Crystal & Method & Interfacial energy [J m⁻²] \\
\hline
TaC on a ZnO(0001) substrate & ML-r2SCAN meta-GGA & -1.8 \\
V2Ga5 on a GaN(0001) substrate & ML-r2SCAN meta-GGA & 1.4 \\
Hf3Si2 on a SiGe(110) substrate & ML-r2SCAN meta-GGA & 1.1 \\
Sc5Si3 on an AlAs(001) substrate & ML-r2SCAN meta-GGA & 0.0 \\
VRh3 on a ZnTe(001) substrate & ML-r2SCAN meta-GGA & 0.9 \\
ZrNi2Si2 on ZnS(001) & ML-r2SCAN meta-GGA & 0.7 \\
Zr2Si on a 4H-SiC(000-1) substrate & ML-r2SCAN meta-GGA & 1.6 \\
Pd2B on GaAs(110) & ML-r2SCAN meta-GGA & 0.6 \\